compound  symmetry  method  remark  result
LaScO3/NaTa0.5Sb0.5O3 on Ba0.5Pb0.5TiO3(001)  -  an ML model of a dielectric-dependent hybrid + SOC  this method failed a lab check  ΔE_v (first layer relative to the second layer) 0.48 eV
NaFeMoO5(10-10)  P3m1  ML-r2SCAN+U  -  valence band maximum below the vacuum level 6.67 eV